Estimates, from a fitted model

Columns: ML-estimated volume per atom [Å^3]; ML-estimated formation enthalpy [eV/at.]
AlTlTiO4 is 15.58 -2.79
BaO8SnV2 is 15.61 -2.52
Ba4B6O12Se is 14.86 -2.93
V0.01Ti0.99Be12 is 8.68 -0.17
OI14Si is 43.3 -0.21
CuNaS3Zr is 19.49 -1.39
BrCuHO4 is 12.49 -0.43
KDyF4 is 15.37 -4.00
Tl2Pb0.97Sr0.03W2O8 is 16.92 -1.79
Na3Fe5S9 (C2/c) is 20.9 -0.78
AsGaYb is 22.1 -0.94
C6Fe2O15 (P-1) is 12.77 -1.44
Li2PbCl4 (P4/ncc) is 23.3 -1.67
EuPPd is 20.3 -1.21
Lu1.2Gd0.8Si2O7 is 12.55 -3.55
Al4MgP4S (R3m) is 20.8 -0.94
Ca2HfIrN2 is 16.63 -1.23
GaN0.3P0.7 is 17.41 -0.49
AgLa4Rh is 29.7 -0.40
K9Li3O21Sm3Y7 (P2/c) is 15.85 -3.02
B2CYb is 10.54 -0.52
Ga7H4HgI2S3 is 22.1 -0.38
O4S4Tb4Ti is 17.37 -3.03
H13N5O5P3 is 9.38 -0.88